Values estimated by a neural network for materials that may not exist (not simulated directly)

compound, symmetry, theory, shear modulus [GPa]
Sc4Pd3Sn, Im-3m, ML-DFT-r2SCAN, 35
hexagonal Ge3NiRhTiAl3, P-6, ML-DFT-r2SCAN, 69